Estimates for ideal, clean interfaces

Task: estimate the ML-estimated r²SCAN+rVV10 result for Cu(111) on Mo2C(111) (ζ-Fe2N structure) (remark: this method has passed no lab check, and failed one on pairs that react).
Answer: work of interfacial separation per unit area 3.09 J/m2

Task: estimate the ML-estimated r²SCAN+rVV10 result for CoGe$_2$ (110) on an AgIn$_5$Se$_8$ (001) substrate (remark: this method failed a lab check: work of separation).
Answer: interface separation energy 1.12 J/m2

Q: What does ML-estimated r²SCAN+rVV10 give for Ir (001) deposited on Ta$_2$C (01$\bar{1}$2) (remark: this method has passed no lab check, and failed one on pairs that react)?
A: The work of interfacial separation per unit area is 5.51 J/m2.

Q: What does ML-estimated r²SCAN+rVV10 give for Cu (111) on a CaCd$_2$Sb$_2$ (10$\bar{1}$1) substrate (remark: this method failed a lab check: work of separation)?
A: The interface separation energy is 1.48 J/m2.

Q: What does ML-estimated r²SCAN+rVV10 give for CoSn$_2$ (110) on an Y$_2$Si$_2$O$_7$ (010) substrate (remark: this method failed a lab check: work of separation)?
A: The interface separation energy is 0.91 J/m2.

Task: estimate the ML-estimated r²SCAN+rVV10 result for ZnGa$_2$Te$_4$ (100) on a MgGeP$_2$ (001) substrate.
Answer: interface separation energy 1.08 J/m2

Q: What does ML-estimated r²SCAN+rVV10 give for V (111) on a SrCaGe (001) substrate (remark: this method failed a lab check: work of separation)?
A: The interface separation energy is 1.84 J/m2.

Q: What does ML-estimated r²SCAN+rVV10 give for TiN (100) on a TbZn (100) substrate?
A: The interface separation energy is 2.14 J/m2.

Task: estimate the ML-estimated r²SCAN+rVV10 result for P4/nmm ZrS(001) on Fm-3m Co(100).
Answer: interface separation energy 2.33 J/m2

Q: What does ML-estimated r²SCAN+rVV10 give for CoB (001) on a CeO$_2$ (111) substrate (remark: this method failed a lab check: work of separation)?
A: The interface separation energy is 1.84 J/m2.

Q: What does ML-estimated r²SCAN+rVV10 give for ZrW$_2$ (110) on a PtCoO$_2$ (0001) substrate?
A: The interface separation energy is 7.13 J/m2.

Task: estimate the ML-estimated r²SCAN+rVV10 result for NdHg (110) on a CuGaS$_2$ (101) substrate (remark: this method failed a lab check: work of separation).
Answer: interface separation energy 1.91 J/m2

Q: What does ML-estimated r²SCAN+rVV10 give for Pb (001) deposited on TaB (101) (remark: this method has passed no lab check, and failed one on pairs that react)?
A: The work of interfacial separation per unit area is 1.87 J/m2.

Task: estimate the ML-estimated r²SCAN+rVV10 result for HfTe$_2$ (0001) on a Na$_2$Se (111) substrate (remark: this method failed a lab check: work of separation).
Answer: interface separation energy 0.26 J/m2

Q: What does ML-estimated r²SCAN+rVV10 give for Cu$_{15}$Si$_4$ (100) on a KI (100) substrate (remark: this method failed a lab check: work of separation)?
A: The interface separation energy is 0.52 J/m2.

Q: What does ML-estimated r²SCAN+rVV10 give for P-3m1 Pr2O2Se(0001) on R-3m RbDyO2(0001)?
A: The interface separation energy is 0.22 J/m2.

Task: estimate the ML-estimated r²SCAN+rVV10 result for Pm-3n Mo3Si(100) on P6/mmm ScB2(10-11).
Answer: interface separation energy 3.42 J/m2

Q: What does ML-estimated r²SCAN+rVV10 give for In (101) on an AgLaOS (001) substrate (remark: this method failed a lab check: work of separation)?
A: The interface separation energy is 1.45 J/m2.

Task: estimate the ML-estimated r²SCAN+rVV10 result for Pm-3m HfRu(100) on Pbcn AlTaO4(010) (remark: this method failed a lab check: work of separation).
Answer: interface separation energy 3.03 J/m2

Task: estimate the ML-estimated r²SCAN+rVV10 result for Ca (100) on a NdSe (100) substrate.
Answer: interface separation energy 0.78 J/m2

Q: What does ML-estimated r²SCAN+rVV10 give for KI (100) on a GaAs (100) substrate?
A: The interface separation energy is 0.27 J/m2.

Q: What does ML-estimated r²SCAN+rVV10 give for P-6m2 TaN(11-20) on P6/mmm YCo5(0001)?
A: The interface separation energy is 4.04 J/m2.

Task: estimate the ML-estimated r²SCAN+rVV10 result for I4/mmm Ba4Sb2O(101) on R-3c IrF3(01-12).
Answer: interface separation energy 1.89 J/m2

Task: estimate the ML-estimated r²SCAN+rVV10 result for SrNbO$_3$ (100) on an AlInN$_2$ (100) [wurtzite (11-20)] substrate (remark: this method failed a lab check: work of separation).
Answer: interface separation energy 2.05 J/m2